| Compound | Symmetry | Theory | Remark | Predicted band gap [eV] |
|---|---|---|---|---|
| Ir12Pd8Pt5 intermetallic | No. 178 | ML-r2SCAN | - | 0.00 |
| CrMn2Pt intermetallic | No. 123 | ML-r2SCAN | - | 0.00 |
| GeNb3O6 | No. 205 | ML-r2SCAN | - | 0.00 |
| ordered Ta3Sn0.5Ge0.5 | No. 200 | ML-r2SCAN | - | 0.00 |
| Gd2DyPa3O12 | C2/m | ML-r2SCAN | 4f levels left out | 3.14 |
| NbCo3Ni3Pt intermetallic | No. 81 | ML-r2SCAN | - | 0.00 |
| yttrium aluminum silicide (Y3Al3Si2) | No. 63 | ML-r2SCAN | - | 0.00 |
| palladium ruthenium fluoride (PdRuF7) | No. 74 | ML-r2SCAN | - | 0.60 |